- Pr₂GeO₄(CN₂) [P1̄]: ML-r2SCAN shifted to the HSE06 gap E_onset (direct absorption, α = 10/μm) 5.6 eV